Calculated results with some random noise added

approximate HSE06 predicts that a complex of a native O interstitial and a native O interstitial (O_i–O_i) in ferroelectric orthorhombic HfO2 (remark: O_i–O_i(-4) may not be converged) has an Ec − ε(2-/4-) of 4.46 eV.